Learned estimates of DFT results for materials that may not exist (not first-principles results):

Compound & Symmetry & Case & Theory & Result \\
\hline
Sr5Bi3O12 & P-1 & (-112) surface & ML-r²SCAN & γ_surf 0.79 J m⁻² \\
rhombohedral Hf1 Li2 O6 Te1 (0001) surface & R3 & from the bulk band edges & ML-HSE06 & E_vac − E_VBM 7.52 eV \\
Al4GeSb2S & I-42m & (102) surface & an ML model of the study of adsorption in HSE06 (starting from r2SCAN+rVV10's structures) & adsorption energy E_ads of CO calculated with the HSE06 hybrid functional -0.50 eV \\
CaMg2As2(10-11) on top of GaSb(110) & - & - & ML-r2SCAN+rVV10 with HSE06 band edges & hole barrier from CaMg2As2 into GaSb -0.36 eV \\